| Formula | Symmetry | Method | High-frequency relative permittivity |
|---|---|---|---|
| B2Fe2MgO7 | R32 | ML-r2SCAN+U and HSE06 | 2.88 |